Machine-learning estimates, not calculations

{"compound": "Pd₄Se(110) [P4̄2₁c]/CaPtF₆(011̄2) [R3̄]", "method": "surrogate r²SCAN+rVV10", "remark": "this method failed a lab check: work of separation", "work of interfacial separation [J/m²]": 0.84}
{"compound": "Cmmm Nb5B6(010) on Fm-3m Rb2SnCl6(100)", "method": "surrogate r²SCAN+rVV10", "remark": "this method failed a lab check: work of separation", "work of interfacial separation [J/m²]": 0.51}
{"compound": "BP(111)B [F4̄3m]/Hf₂N₂S(0001) [P3̄m1]", "method": "surrogate r²SCAN+rVV10", "work of interfacial separation [J/m²]": 1.24}
{"compound": "SrSn(010) [Cmcm]/SnO₂(100) [P4₂/mnm]", "method": "surrogate r²SCAN+rVV10", "remark": "this method failed a lab check: work of separation", "work of interfacial separation [J/m²]": 1.43}
{"compound": "Ca(001) on BeO(11−20) (wurtzite structure)", "method": "surrogate r²SCAN+rVV10", "remark": "this method failed a lab check: a work of adhesion's change between two substrates", "work of separation (WoS) [J/m²]": 0.52}
{"compound": "YMg(100) [Pm3̄m]/Mg₂Si(110) [Fm3̄m]", "method": "surrogate r²SCAN+rVV10", "remark": "this method failed a lab check: work of separation", "work of interfacial separation [J/m²]": 1.92}
{"compound": "Pm-3m YbIn(110) on Cmcm TiSi2(001)", "method": "surrogate r²SCAN+rVV10", "work of interfacial separation [J/m²]": 1.94}
{"compound": "La(111) [Fm3̄m]/TaGe₂(0001) [P6₂22]", "method": "surrogate r²SCAN+rVV10", "work of interfacial separation [J/m²]": 2.8}
{"compound": "WB(001) [I4₁/amd]/ScRh₃(100) [Pm3̄m]", "method": "surrogate r²SCAN+rVV10", "work of interfacial separation [J/m²]": 5.01}
{"compound": "CuAl₂(110) [I4/mcm]/NdMg₂(110) [Fd3̄m]", "method": "surrogate r²SCAN+rVV10", "work of interfacial separation [J/m²]": 2.29}
{"compound": "Al(001)/ZrN(110) (rock salt type)", "method": "surrogate r²SCAN+rVV10", "remark": "this method has passed no lab check, and failed one on pairs that react", "work of separation (WoS) [J/m²]": 2.98}
{"compound": "Ti₆Ge₅(110) [Ibam]/Ti₅Al₂C₃(0001) [R3̄m]", "method": "surrogate r²SCAN+rVV10", "work of interfacial separation [J/m²]": 4.06}